Estimates, from a fitted model

For each compound: ML-estimated volume per atom [Å³ per atom]; ML-estimated thermal conductivity [W/m·K]; ML-estimated melting point T_m [K]; ML-estimated linear thermal expansion coefficient [10⁻⁶/K]
Er5S7 (space group C2/m) is 23 3.97 1900 11.3
EuSn (space group Pm-3m) is 31 10.5 1400 18.1
Li2TlGe is 18.1 19.5 800 30.4
SrCe2Ta2N6 is 14.6 2.71 2100 9.4
RbNa10Li4Eu2F21 is 13.1 1.96 1000 24.1
Cs2ZrTi2O7 is 16.0 1.42 1600 11.5
RbNa4GeAs3 is 27 0.93 980 27.0
H10C10BrNO is 10.6 2.21 460 30.8
LaO0.3F0.7BiSSe is 23 0.97 1400 15.7
Bi6Se8Rb is 30 0.58 980 18.7
CuNd2Si2O8 is 13.3 3.22 1900 7.2
NbH4C3N2Cl6 is 17.2 2.02 490 28.5
C2HoPt (space group Amm2) is 13.5 14.0 1900 8.1
VSe0.87S1.13 is 18.5 3.46 1200 14.4
Rb2C6H9NS4O2 is 14.1 1.12 490 28.9
ScBF4 is 13.5 3.71 930 9.7
Ti5AlSb2 is 17.9 7.7 1900 11.5
CaMnB6Li22O22 is 9.1 3.28 1200 17.4
K3Si3SnFO9 is 14.7 1.77 1500 14.8
SrLaBr4 is 32 0.75 1100 22.7
Ti5Sn3C is 16.8 3.92 1800 10.9
Ca2FeBrO3 (space group P21/c) is 15.5 4.29 1600 13.7
BaNaGaTe3 is 34 0.73 1100 21.5
EuBr3 is 30 1.14 880 23.7
Na2YH4ClO4 is 12.4 2.13 880 19.6
Al2FeSe2S2 is 22 2.95 1400 9.9
Tl2TeSe3 is 30 0.438 660 19.7
CaBa2ZnFe2F14 is 13.6 1.69 1100 14.8
VCd2IO7 is 14.4 1.25 1100 12.2
Ba2Sb2S3O2 is 25 1.13 1200 15.3
CaKFe3F12 is 13.9 2.35 1000 14.5
Sr2CoSiGe6 is 20 16.6 1200 15.0